Estimates for ideal, clean interfaces

[ML-predicted r²SCAN+rVV10] I4/mmm Hf3Te2(001) on I4/mmm TaNi2(001): separation work = 1.38 J/m²
[ML-predicted r²SCAN+rVV10] fcc Au(100) on top of rhombohedral RbTbSe2(10-14) (remark: this method failed a lab check: work of separation): separation work = 0.84 J/m²
[ML-predicted r²SCAN+rVV10] AlB2-type YSi2(10-11) on top of orthorhombic NiGe(101): separation work = 2.34 J/m²
[ML-predicted r²SCAN+rVV10] cubic Laves phase ZrW2(110) on top of tetragonal FePt(100): separation work = 5.99 J/m²
[ML-predicted r²SCAN+rVV10] D022 NbGa3(101) on top of orthorhombic CaTi2O4(001): separation work = 1.48 J/m²
[ML-predicted r²SCAN+rVV10] cubic ThN(111) on top of cubic KBr(100) (remark: this method failed a lab check: work of separation): separation work = 0.3 J/m²
[ML-predicted r²SCAN+rVV10] Ru(0001) on W-ended W2B(001) (CuAl2 structure) (remark: this method has passed no lab check, and failed one on pairs that react): ideal work of separation (W_sep) = 6.23 J/m²
[ML-predicted r²SCAN+rVV10] Cmcm HfSi2(021) on P42/nmc HfO2(100) (remark: this method failed a lab check: work of separation): separation work = 1.1 J/m²